Within ML-r²SCAN, Zr3Mn3Mo2N10 (I-42m) (remark: without LO-TO splitting) is found to have a top optical phonon of 799 cm-1.
AgBiS2 (Pnma) was studied in ML-r²SCAN (remark: without LO-TO splitting), where its top optical phonon equals 311 cm-1.
AsC3Bi2H6S (P-1) was studied in ML-r²SCAN+rVV10 (remark: without LO-TO splitting), where its top optical phonon equals 3079 cm-1.
Within ML-r²SCAN+D4, ZnS2O3·2H2O (P2_1/c) (remark: without LO-TO splitting) is found to have a top optical phonon of 3650 cm-1.
Within ML-r²SCAN+rVV10, Rb2Te (Pnma) (remark: without LO-TO splitting) is found to have a top optical phonon of 112 cm-1.
PbBiSi2Se4 (R3m) was studied in ML-r²SCAN+rVV10 (remark: without LO-TO splitting), where its top optical phonon equals 390 cm-1.
Within ML-r²SCAN+U, BeMnPtO4 (Imma) (remark: without LO-TO splitting) is found to have a top optical phonon of 744 cm-1.
Within ML-HSE06, Ca2Sn7O16 (R-3) (remark: without LO-TO splitting) is found to have a top optical phonon of 735 cm-1.
Within ML-r²SCAN, Sr2VN3 (Cmc2_1) (remark: without LO-TO splitting) is found to have a top optical phonon of 897 cm-1.
InGeAsTe (P3m1) was studied in ML-r²SCAN+rVV10 (remark: without LO-TO splitting), where its top optical phonon equals 259 cm-1.
Ca3In2Mo5O18 (R3m) was studied in ML-r²SCAN0 (remark: without LO-TO splitting), where its top optical phonon equals 899 cm-1.
Within ML-r²SCAN+U, SmCrO4 (Fddd) (remark: without LO-TO splitting) is found to have a top optical phonon of 900 cm-1.
Within ML-r²SCAN+U, PtVO4 (P2_1/m) (remark: without LO-TO splitting) is found to have a top optical phonon of 828 cm-1.
ScAl15Si8Se8 (C2) was studied in ML-r²SCAN (remark: without LO-TO splitting), where its top optical phonon equals 475 cm-1.
Ca3Zn3W2Se4S8 (R3m) was studied in ML-r²SCANh (remark: without LO-TO splitting), where its top optical phonon equals 445 cm-1.
Within ML-r²SCAN, C16H16N2OS (P-1) (remark: without LO-TO splitting) is found to have a top optical phonon of 3183 cm-1.
Ca3HfSn2O9 (P-3m1) was studied in ML-r²SCAN (remark: without LO-TO splitting), where its top optical phonon equals 817 cm-1.
Na2UBr6 (P-3m1) was studied in ML-r²SCAN+U (remark: without LO-TO splitting), where its top optical phonon equals 212 cm-1.
Sr3LaTa3O12 (I2_12_12_1) was studied in ML-r²SCAN (remark: without LO-TO splitting), where its top optical phonon equals 861 cm-1.
Within ML-r²SCAN, La2Ag2O2SeS (P4mm) (remark: without LO-TO splitting) is found to have a top optical phonon of 451 cm-1.
Li8GeO6 (P63cm) was studied in ML-r²SCAN (remark: without LO-TO splitting), where its top optical phonon equals 781 cm-1.
RbNi14C7N (P4_2/mnm) was studied in ML-r²SCAN (remark: without LO-TO splitting), where its top optical phonon equals 986 cm-1.
Cs2CaCdP2 (P-4m2) was studied in ML-r²SCAN+rVV10 (remark: without LO-TO splitting), where its top optical phonon equals 270 cm-1.
Within ML-r²SCAN+rVV10, Sc2TeSe2 (R-3m) (remark: without LO-TO splitting) is found to have a top optical phonon of 289 cm-1.
Within ML-r²SCAN, Al3Tl10Cr10Cu2Se30 (I4/mcm) (remark: without LO-TO splitting) is found to have a top optical phonon of 368 cm-1.
MgNaP (P6_3/mmc) was studied in ML-r²SCAN (remark: without LO-TO splitting), where its top optical phonon equals 361 cm-1.
Sr2Hf3O8 (C2/m) was studied in ML-r²SCAN (remark: without LO-TO splitting), where its top optical phonon equals 665 cm-1.
BaO (R3m) was studied in ML-r²SCAN (remark: without LO-TO splitting), where its top optical phonon equals 253 cm-1.
Within ML-r²SCAN, Rb4Li2Al3F15 (Fm-3m) (remark: without LO-TO splitting) is found to have a top optical phonon of 677 cm-1.
Within ML-r²SCAN, Ba3ScAlGa2Sn6O21 (R3m) (remark: without LO-TO splitting) is found to have a top optical phonon of 754 cm-1.
Li2PdIn (F-43m) was studied in ML-r²SCAN (remark: without LO-TO splitting), where its top optical phonon equals 369 cm-1.
CaTi2O4 (P2_1/m) was studied in ML-r²SCAN+U (remark: without LO-TO splitting), where its top optical phonon equals 631 cm-1.